Estimates for ideal, clean interfaces

Formula, Functional, Remark, Work of separation [J/m²]
Ca(111) on Mg-ended MgB2(0001) (aluminium diboride structure), ML-r2SCAN+rVV10, "this method has passed no lab check, and failed one on pairs that react", 1.3